ML-HSE06 + SOC predicts that Mg0.25Zn0.75O/In0.1875Ga0.8125N on In0.1875Al0.8125N(0001) has an estimated band gap E$_{g}$ of In$_{0.1875}$Ga$_{0.8125}$N of 2.30 eV.